As1 P1 Ru1 (P2₁/c) | ML-r2SCAN | formation energy: -0.5 eV per atom
YBiTeO6 (P-31c), Y migration by the vacancy mechanism, charge: 3, path: the easiest | ML-r²SCAN+U on a learned potential's paths | migration energy barrier: 3.0 eV